A fitted model's guesses for real and hypothetical materials (not first-principles results):

formula & space group & theory & predicted bandgap [eV] \\
\hline
ZnGa2Te2S2 & No. 5 & ML-r2SCAN+rVV10 & 1.73 \\